Surrogate-model predictions

Crystal, Theory, Remark, Work of separation W_sep [J/m^2]
Nb3Te(111) deposited on Tl2O(0001), estimated r2SCAN+rVV10, this method failed a lab check: work of separation, 1.34
Co2Si(001) deposited on β-W(110), estimated r2SCAN+rVV10, -, 5.27
Ba3SiO5(110) deposited on TlF(100), estimated r2SCAN+rVV10, -, 0.61
LaZn(111) deposited on PrB6(111), estimated r2SCAN+rVV10, -, 1.9
LuMg(100) deposited on Ca4Bi2O(001), estimated r2SCAN+rVV10, this method failed a lab check: work of separation, 1
P6422 TaSi2(0001) on P4/mbm YB4(100), estimated r2SCAN+rVV10, -, 2.95
W(110)/baddeleyite-structured HfO2(111) stack, estimated r2SCAN+rVV10, this method failed a lab check: a work of adhesion's change between two substrates, 1.96
LaSb5O12(10-14) deposited on IrF3(10-14), estimated r2SCAN+rVV10, -, 2.05
PtGe2(110) deposited on TiGe2(111), estimated r2SCAN+rVV10, -, 1.65
Co2MnGe(110) deposited on Sr2Ta2O7(010), estimated r2SCAN+rVV10, this method failed a lab check: work of separation, 1.14
P-31m CdAs2O6(10-12) on Fm-3m BaTe(100), estimated r2SCAN+rVV10, -, 1.19
TaIr3(111) deposited on CuBSe2(103), estimated r2SCAN+rVV10, this method failed a lab check: work of separation, 1.78